# Properties predicted by machine learning for possibly hypothetical materials (not calculations)

BiS2SbSe (Pnma, no. 62); ML-HSE; estimated energy band gap 1.5 eV
Cu2Pt(NH3)2(CN)6 (Cmce, no. 64); ML-r2SCAN+rVV10; estimated energy band gap 1.9 eV
amorphous Hf43Y37Al20 oxide; ML-r2SCAN with HSE06's shift (remark: a learned potential made the glass; this method failed a lab check); estimated optical band gap Eg from the Tauc plot 5.6 eV
C4Ge3N4 (Pbcn, no. 60); ML-r2SCAN+rVV10; average electron effective mass 1.1 m_0
ordered Cd0.25Zn0.75Te (Amm2, no. 38); ML-r2SCAN and r2SCAN+rVV10; static dielectric constant 10
InRuSc2(0 0 1) surface (P4/mmm, no. 123); ML-r²SCAN; surface energy γ 1.2 J m⁻²
Ti15RuS32 (R-3m); ML-r2SCANh; estimated energy band gap 0.0 eV
O9RbTaY4 (P21/m, no. 11); ML-r²SCAN; κL (avg., isotopically pure, 300 K, r2SCAN-BTE) 4 W/mK
BaB2O4 (Pbcn); ML-r²SCAN; K0 64 GPa
MgNb2O6 (Pbcn), interstitial Nb; ML-r2SCAN with HSE06 band edges (remark: further charges may be stable); (1+/0) CTL above the VBM 3.9 eV
LaMgInTe3 (Cmcm), at 300 K; ML-r2SCAN+rVV10; isotope-pure lattice thermal conductivity (LTC) 0.6 W/mK
interface between CuAu(101) and Mo-terminated CuAl2-type Mo2B(001); ML-r2SCAN+rVV10 (remark: this method failed a lab check); work of separation W_sep 3.8 J m⁻²
gallium mononitride (P63mc, no. 186), neutral Ga vacancy (V_Ga), Ga-rich; ML-r²SCAN; formation enthalpy 7.7 eV
Co2HfO6Sn (Pba2, no. 32); ML-r²SCAN; static dielectric constant 16
Pm-3m SrZrO3(110) on P63/mmc AgCoO2(10-10); ML-r2SCAN+rVV10 with HSE06 band edges; valence-band offset (film minus the substrate) -1.1 eV
rhombohedral AlF3(01-12) on top of rhombohedral Al2O3(0001); ML-r2SCAN+rVV10 with HSE06 band edges; valence-band offset (film minus the substrate) -4.2 eV